Neural-network predictions for materials that may not exist

[ML-r2SCAN meta-GGA] CaZr2Rh (space group R-3m): interband ε_2 at 1.25 eV = 26